These calculated values have been blurred a little, so none is exact

| compound | case | method | remark | energy of the 0/-2 transition below the conduction band bottom [eV] |
|---|---|---|---|---|
| hafnon, HfSiO4 | F occupying one O site as a nearest neighbour of N substituting for O | approximate HSE06 | the host may rearrange around F_O–N_O(-2) | 1.65 |